Wherever a method is named below, the value is a machine-learned estimate of what it would give, not a calculation or measurement. Some random noise has been added.

Property: film-substrate work of separation (including relaxation, with the impurity remaining on the surface where it is more stable); system: the Sb(0001)/monazite-type LaPO4(010) interface with Al at 6.2 atoms per nm² (remark: this method failed a lab check: a work of adhesion's change between two substrates); ML-predicted r2SCAN+rVV10 value: about 0.4 J/m2.
Within ML-predicted r2SCAN, the relaxed adhesion energy (work per area to split the interface, minimized over which surface keeps the impurity) for an overlayer of Sb(0001) on SrF2(111) (fluorite structure) with a sheet density of 4.6e14 C atoms per cm² at the buried interface (remark: not checked against measurements) comes to about 0.11 J/m2.
If ML-predicted r2SCAN is used for CuPd(110) on YF3(001) (β-YF3 structure) with S at 9.2 atoms per nm² where the two meet (remark: not checked against measurements), the resulting work of separation is 0.03 J/m2.
The ML-predicted r2SCAN value of the separation energy per unit area (after relaxation, impurity kept on the side that minimizes the energy) for the interface between Pt(111) and corundum-type Al2O3(11-20) containing H at 12.6 atoms per nm² (remark: not checked against measurements) is about 0.14 J/m2.
